Machine-learning estimates, not calculations

Q: What does surrogate HSE06 give for the (Ti_Sn–H_i) defect complex in rutile tin(IV) oxide (P42/mnm) (remark: shallow levels aren't counted)?
A: The charge-state transition level (2+/+) under the CBM is 2.8 eV.

Q: What does ML-HSE06 give for Ni on Ge's site next to P on O's site in rutile GeO2 (P42/mnm) (remark: shallow levels aren't counted)?
A: The charge-state transition level (2-/3-) under the CBM is 0.42 eV.

Q: What does estimated HSE06 give for the (Na_Al–Cu_i) defect complex in alpha-aluminum(III) oxide (R-3c) (remark: shallow levels aren't counted)?
A: The charge-state transition level (2+/+) under the CBM is 7.42 eV.

Q: What does ML-estimated HSE06 give for the (Mo_Si–Na_Si) defect complex in sinoite (disilicon dinitride oxide) (remark: shallow levels aren't counted)?
A: The charge-state transition level (2+/+) under the CBM is 6.45 eV.

Q: What does estimated HSE06 give for the (C_Sn–N_O) defect complex in α-tin(II) oxide (remark: shallow levels aren't counted)?
A: The charge-state transition level (+/-) under the CBM is 0.06 eV.

Task: estimate the surrogate HSE06 result for the (Te_P–Mn_i) defect complex in zinc-blende gallium monophosphide (remark: shallow levels aren't counted).
Answer: charge-state transition level (2+/+) under the CBM 1.39 eV

Q: What does surrogate HSE06 give for the (Al_W–Cr_i) defect complex in 2H-tungsten(IV) sulfide (P63/mmc) (remark: shallow levels aren't counted)?
A: The charge-state transition level (0/-) under the CBM is 1.11 eV.

Task: estimate the ML-predicted HSE06 result for the (Nb_Ga–V_Ga) defect complex in zinc-blende gallium monoarsenide (remark: shallow levels aren't counted).
Answer: charge-state transition level (+/0) under the CBM 1.22 eV

Task: estimate the estimated HSE06 result for K on Zn's site next to P on Zn's site in wurtzite ZnO (P63mc) (remark: shallow levels aren't counted).
Answer: charge-state transition level (2+/0) under the CBM 0.38 eV

Task: estimate the surrogate HSE06 result for the (Zr_Zn–V_In) defect complex in indium gallium zinc oxide (P2/m) (an ordered alloy) (remark: shallow levels aren't counted).
Answer: charge-state transition level (0/-) under the CBM 1.93 eV

Task: estimate the ML-predicted HSE06 result for the (Li_Si–Si_N) defect complex in beta-trisilicon tetranitride (P63/m) (remark: shallow levels aren't counted).
Answer: charge-state transition level (+/0) under the CBM 3.82 eV

Task: estimate the estimated HSE06 result for Hf on Ga's site next to I on O's site in beta-Ga2O3 (C2/m) (remark: shallow levels aren't counted).
Answer: charge-state transition level (3+/2+) under the CBM 3.81 eV